{"compound": "strontium vanadium oxide Sr2V2O7", "space_group": "#12", "system": "Ni dopant on a vanadium site (Ni_V)", "method": "ML-HSE06 hybrid DFT", "remark": "further charges may be stable", "transition level above valence band (0/-1) [eV]": 1.9}
{"compound": "Li2PbS3", "space_group": "Cmc21", "system": "(510) surface", "method": "ML-r2SCAN meta-GGA", "ionization potential [eV]": 6.0}
{"compound": "hafnium vanadium nitride HfVN3", "space_group": "#15", "method": "ML-r2SCAN meta-GGA", "estimated band gap [eV]": 1.6}
{"compound": "LiGaF3", "space_group": "P4/nmm", "method": "ML-r2SCAN meta-GGA", "electronic permittivity by r2SCAN": 2.4}
{"compound": "As2HfO7", "space_group": "#2", "method": "ML-DD-r²SCANH", "estimated band gap [eV]": 8.1}
{"compound": "Sc2RhAl3 intermetallic", "space_group": "#194", "method": "ML-r2SCAN meta-GGA", "bulk modulus [GPa]": 119}
{"compound": "potassium thallium molybdenum oxide KTlMo2O8", "space_group": "#164", "system": "Tl-site vacancy (VTl)", "method": "ML-r²SCAN with HSE06 band edges", "remark": "further charges may be stable", "transition level above valence band (+1/0) [eV]": 1.6}
{"compound": "Re3Fe3MnB3", "space_group": "P63mc", "method": "ML-r2SCAN meta-GGA", "estimated band gap [eV]": 0.0}
{"compound": "SiGe (001) contacted by HfOs", "method": "ML-r²SCAN with HSE06 band edges", "remark": "this method failed a lab check", "electron barrier [eV]": 0.5}
{"compound": "melt-quenched amorphous Al0.61B0.2Si0.19O1.595", "method": "ML-r²SCAN+rVV10", "remark": "a learned potential made the glass", "density [g/cm³]": 2.7}
{"compound": "Ca (100) [Fm-3m]/ZnSnSb2 (100) [I-42d] interface", "method": "ML-r²SCAN+rVV10", "remark": "this method failed a lab check", "work of separation [J/m²]": 2.0}
{"compound": "Br2ClH13N2O3Si15", "space_group": "#2", "method": "ML-r²SCAN+rVV10", "hole mass [m_e]": 4}
{"compound": "α-BaCu2Se2", "system": "Mg dopant on a Cu site (MgCu)", "method": "ML-HSE06 hybrid DFT", "remark": "further charges may be stable", "transition level above valence band (0/-1) [eV]": 1.8}
{"compound": "melt-quenched amorphous silicon boron yttrium oxynitride (B/(Si+B+Y) = 0.24, Y/(Si+B+Y) = 0.14, N/(N+O) = 0.16)", "method": "ML-r2SCAN meta-GGA", "remark": "a learned potential made the glass", "static dielectric constant": 6.1}
{"compound": "ZnInGaSeS3", "space_group": "P1", "system": "(100) surface", "method": "ML-RPBE", "adsorption energy of H by RPBE [eV]": 0.5}
{"compound": "4H-SiC (0001) contacted by FeAl", "method": "ML-r2SCAN meta-GGA", "interface energy [J/m²]": 1.7}
{"compound": "BeO (11-20) [P6_3mc] grown on CaSnO3 (010) [Pnma]", "method": "ML-r²SCAN+rVV10 with HSE06 band edges", "valence offset (film less substrate) [eV]": -0.5}
{"compound": "thallium tin chloride TlSn2Cl5", "space_group": "#140", "method": "ML-HSE06 hybrid DFT", "estimated band gap [eV]": 3.6}
{"compound": "GaHf14O10SrZr14", "space_group": "#111", "method": "ML-DFT (PBEsol)", "estimated band gap [eV]": 0.0}
{"compound": "Ca2Cu4GaSn2Th6", "space_group": "#14", "system": "Sn_Cu–Cu_Sn double antisite, charge: 0", "method": "ML-r2SCAN meta-GGA", "energy to exchange two nearby atoms [eV]": 0.9}
{"compound": "Pm-3m NbIr3(110) on Pmc21 AlInN2(100) [wurtzite (11-20)]", "method": "ML-r²SCAN+rVV10 with HSE06 band edges", "remark": "this method failed a lab check", "electron barrier [eV]": 0.7}
{"compound": "Br2C16La8N6NiO4", "space_group": "#2", "method": "ML-r²SCAN+rVV10", "bulk modulus [GPa]": 82}
{"compound": "interface of InP with In0.125Ga0.875As0.75P0.25, pseudomorphic on InP(110)", "method": "ML-HSE06 + spin-orbit coupling", "remark": "this method failed a lab check", "electron barrier from the first layer into the second [eV]": -0.3}
{"compound": "SiO2 (001) (α-cristobalite type) covered by Cu (111)", "method": "ML-r²SCAN+rVV10 with HSE06 band edges", "electron barrier [eV]": 3.4}